Approximate values from a learned model for real and hypothetical materials

With ML-r2SCAN+rVV10, from the Fermi surface, we obtain for Y5Te3 (P63/mcm) an average plasma frequency of 2.48 eV.
Calculations on Al4MnTiC3 (P21/c) with ML-DFT (r2SCAN) yield a ħω_p of 2.26 eV.